These notes report only estimates from a machine-learned model of what the named methods would give, not calculations or measurements. Some random noise has been added.

For the work of separation (relaxed, with the impurity staying on whichever surface gives the lower energy) for the Sb (0001)/W₂B (101) boundary decorated with 0.50 ML of F (remark: this method has passed no lab check, and failed one on pairs that react), the ML-r2SCAN+rVV10 value is about 1.4 J m-2.
In ML-r2SCAN+rVV10, the impurity-modified work of separation associated with the In (101)/TaN-ended Ta₂N (1̄21̄1) interface after the addition of 2.9 H atoms per square nanometre (remark: this method has passed no lab check, and failed one on pairs that react) is 2.0 J m-2.
The ML-r²SCAN result for the relaxed separation work of Cu (111) on MoSi-ended Mo₃Si (001) with 6.3 atoms of H per square nanometre between them (remark: not checked against measurements) is about 2.16 J m-2.
Within the ML-r²SCAN approximation, the relaxed work of separation (impurity left on the energetically preferred surface) for the Au (111)/Ti-ended Ti₂SC (0001) junction incorporating S at a coverage of 0.56 ML (remark: not checked against measurements) takes the value 0.0 J m-2.
Note that the ML-r2SCAN+rVV10 separation energy per unit area (after relaxation, impurity kept on the side that minimizes the energy) for Ru (0001) on baddeleyite-structured HfO₂ (001) with 6.3e14 N atoms per square centimetre where the two meet (remark: this method failed a lab check: a work of adhesion's change between two substrates) is 1.5 J m-2.
The predicted separation energy per unit area (after relaxation, impurity kept on the side that minimizes the energy) for the interface between Nb (110) and Nb₂O₅ (111) containing 6.9 Cl atoms per square nanometre (remark: this method failed a lab check: a work of adhesion's change between two substrates), using ML-r2SCAN+rVV10, is about 0.5 J m-2.
For the Pt (001)/Hf-ended SrHfO₃ (010) boundary decorated with 1.1e15 O atoms per square centimetre (remark: not checked against measurements), the ML-r²SCAN separation energy per unit area (after relaxation, impurity kept on the side that minimizes the energy) is 0.7 J m-2.
Going by ML-r²SCAN, the interfacial work of separation for ZrSiO₄ (101) covered first with 11.3 Al atoms per square nanometre and then with Sn (100) (remark: not checked against measurements) should be about 1.20 J m-2.
For the Mo (110)/Sc₂O₃ (110) boundary decorated with 4.4 atoms/nm² of C (remark: not checked against measurements), we find the ML-r²SCAN relaxed work of separation to be 1.28 J m-2.
When Mo (110) bonded to rock salt-structured TaN (001) with 4.2 atoms/nm² of S in between (remark: this method has passed no lab check, and failed one on pairs that react) is treated with ML-r2SCAN+rVV10, the relaxed separation work (lower of the values for leaving the impurity on the film or on the substrate) is 1.8 J m-2.
The ML-r²SCAN number for the work of adhesion (energy per area to part the interface into relaxed surfaces, leaving the impurity where the energy is lower) of the interface between Ag (111) and LaOBr (001) containing 3.5 atoms/nm² of Mg (remark: not checked against measurements) is 0.2 J m-2.
For the interfacial work of separation of an overlayer of Sn (100) on LaOBr (001) with 9.7 atoms of S per square nanometre at the buried interface (remark: this method failed a lab check: a work of adhesion's change between two substrates), ML-r2SCAN+rVV10 yields 0.4 J m-2.
In the case of the RuAl (110)-on-YF₃ (001) interface carrying 0.57 ML of Ti (remark: this method failed a lab check: a work of adhesion's change between two substrates), the relaxed work of separation from ML-r2SCAN+rVV10 is 1.3 J m-2.
[ML-r2SCAN+rVV10] The interfacial work of separation (both surfaces relaxed, impurity retained by the one that binds it more strongly) for Ru (0001)/Nb₂O₅ (111) with Zr at 7.9 atoms per nm² between film and substrate (remark: this method failed a lab check: a work of adhesion's change between two substrates) is about 3.6 J m-2.
For a film of TiN (001) on rock salt-structured TaN (001) with Si at an areal density of 7.8 nm^-2 at the interface (remark: this method has passed no lab check, and failed one on pairs that react), ML-r2SCAN+rVV10 gives the interfacial work of separation (both surfaces relaxed, impurity retained by the one that binds it more strongly) as about 2.32 J m-2.
The ML-r²SCAN number for the relaxed separation energy per unit area of NiAl (110) deposited over a sheet density of 6.7e14 C atoms per cm² on ReB₂ (112̄0) (remark: not checked against measurements) is 2.72 J m-2.
